Estimated by a model fitted to DFT

| Compound | Functional | Remark | Work of separation [J/m²] |
|---|---|---|---|
| Pm-3m ScPd3(100) on P63/mmc Ru(10-10) | ML-predicted r²SCAN+rVV10 | - | 4.42 |
| Pm-3m NbIr3(111)/P-3m1 MgBr2(0001) | ML-predicted r²SCAN+rVV10 | this method failed a lab check: work of separation | 0.44 |
| P6_3/mmc Ti(10-11)/Pnnm CrB4(001) | ML-predicted r²SCAN+rVV10 | - | 5.46 |
| P6_3/mmc Er(0001)/P4_2/nmc ZrO2(101) | ML-predicted r²SCAN+rVV10 | this method failed a lab check: work of separation | 2.32 |
| I4/mmm Y2BiO2(001)/C2/m Hf2Te(001) | ML-predicted r²SCAN+rVV10 | - | 1.59 |
| Cmcm ZrSi(001)/Fm-3m Co(111) | ML-predicted r²SCAN+rVV10 | - | 3.55 |
| I-42m V3S(110)/P2_1/m MoTe2(001) | ML-predicted r²SCAN+rVV10 | - | 1.19 |
| Fd-3m MgSc2S4(110)/Fm-3m K2Se(110) | ML-predicted r²SCAN+rVV10 | - | 0.84 |
| Fm-3m Cu(110) on Pnnm CrB4(100) | ML-predicted r²SCAN+rVV10 | - | 3.71 |
| P-4m2 InGaSb2(001) [zincblende (100)]/P4_2/mnm MgF2(110) | ML-predicted r²SCAN+rVV10 | - | 0.4 |
| P4/nmm ZrS(001)/F-43m GaP(100) | ML-predicted r²SCAN+rVV10 | this method failed a lab check: work of separation | 0.43 |
| I4/mcm W5Si3(100)/P2/c MgWO4(010) | ML-predicted r²SCAN+rVV10 | this method failed a lab check: work of separation | 1.36 |
| Fm-3m HfC(100)/Im-3m K(100) | ML-predicted r²SCAN+rVV10 | - | 0.55 |
| Pm-3m LaPb3(110)/Cc Cu2GeSe3(010) | ML-predicted r²SCAN+rVV10 | this method failed a lab check: work of separation | 1.3 |
| Cmcm TaB(010)/P6/mmm TaB2(0001) | ML-predicted r²SCAN+rVV10 | - | 6.06 |
| Ni(001)/orthorhombic perovskite-type YAlO3(100) | ML-predicted r²SCAN+rVV10 | this method failed a lab check: a work of adhesion's change between two substrates | 1.81 |